Neural-network predictions (not calculations)

| Formula | Space group | Case | Theory | Remark | Result |
|---|---|---|---|---|---|
| KNa₃MoO₅ | C2/m | Ba atom occupying a K lattice site | ML-HSE06 hybrid DFT | further charges may be stable | trap level Et − Ev (0/+) 3.59 eV |
| ScRh₂Te₄ | C2/m | - | ML-r²SCAN+rVV10 | - | bulk modulus B 70 GPa |
| Al₂Ti₂O₇(110) slab | C2/m | - | an ML model of the study of adsorption in HSE06+D4 (starting from r²SCAN's structures) | - | ΔE_ads(OH) at the HSE06-D4 level 1.73 eV |
| Al (001)/LiCl (110) | - | - | ML-r²SCAN+rVV10 | this method failed a lab check | work of separation 0.31 J m⁻² |